Estimates for ideal, clean interfaces

| Formula | Functional | Remark | W_sep [J m⁻²] |
|---|---|---|---|
| orthorhombic FeAl6(001)/CaCu5-type YCo5(10-10) stack | estimated r2SCAN+rVV10 | - | 4.44 |
| WSi2(110) covered by RuAl(110) | estimated r2SCAN+rVV10 | this method has passed no lab check, and failed one on pairs that react | 4.56 |
| Fm-3m ScSe(100) on I4/mmm Sr2TiO4(001) | estimated r2SCAN+rVV10 | this method failed a lab check: work of separation | 1.66 |
| trigonal SrZn2P2(0001)/trigonal MgI2(0001) stack | estimated r2SCAN+rVV10 | - | 0.32 |
| tetragonal FePt(001)/CaCu5-type YCo5(0001) stack | estimated r2SCAN+rVV10 | - | 4.41 |
| trigonal Te(10-10)/pyrochlore Ca2Nb2O7(110) stack | estimated r2SCAN+rVV10 | - | 0.25 |
| P4/mmm Ba2Nb5O9(001) on Fm-3m LaP(100) | estimated r2SCAN+rVV10 | this method failed a lab check: work of separation | 2.08 |
| cubic SrHg(100)/fcc Pb(111) stack | estimated r2SCAN+rVV10 | - | 1.28 |